Neural-network predictions for known or invented materials

Formula, Functional, Remark, Estimated Tauc gap energy E_T [eV]
amorphous HfSe₄, ML-r2SCAN with HSE06's shift, a learned potential made the glass; this method failed a lab check, 1.7
"amorphous germanium-tellurium-sulfur (8 at.% Ge, 16 at.% Te and 76 at.% S)", ML-r2SCAN with HSE06's shift, a learned potential made the glass; this method failed a lab check, 1.5
amorphous Ga57S43, ML-r2SCAN with HSE06's shift, a learned potential made the glass; this method failed a lab check, 1.4
amorphous Ti₁₈.₅La₁₂Y₅.₈O₆₃.₇, ML-r2SCAN with HSE06's shift, a learned potential made the glass; this method failed a lab check, 4.5
amorphous Y₁₅.₈Zr₁₂.₉Si₇.₂O₆₄, ML-r2SCAN with HSE06's shift, a learned potential made the glass; this method failed a lab check, 5.4
amorphous In6S94, ML-r2SCAN with HSE06's shift, a learned potential made the glass; this method failed a lab check, 2.3
amorphous Hf₂₂.₃La₆.₂Ti₅.₈O₆₅.₆, ML-r2SCAN with HSE06's shift, a learned potential made the glass; this method failed a lab check, 4.5
amorphous Ta76La24 oxide, ML-r2SCAN with HSE06's shift, a learned potential made the glass; this method failed a lab check, 4.8